Machine-learning estimates, not calculations

Crystal  Method  Remark  Work of separation [J/m2]
thorium(110)/strontium orthovanadate (0001) interface  estimated r2SCAN+rVV10  this method failed a lab check: work of separation  1.43